Estimates from a network trained on simulations for materials that may not exist (not calculations):

When Pt2KSe3 in bilayer form is calculated with ML-r²SCAN+rVV10 (remark: this method failed a lab check), the work of separation W_sep is 0.379 J/m².

When OsOCl in bilayer form is calculated with ML-r²SCAN+rVV10 (remark: this method failed a lab check), the work of separation W_sep is 0.290 J/m².